formula  symmetry  theory  remark  result
La$_{2}$MgCoO$_{6}$  C2/m  ML-r²SCAN+U  -  effective mass of electrons 4.4 m_e
AuCu$_{3}$/AlGaSb$_{2}$ (001) Schottky junction  -  ML-r²SCAN with HSE06 band edges  this method failed a lab check  barrier height Φ$_{Bn}$ 0.49 eV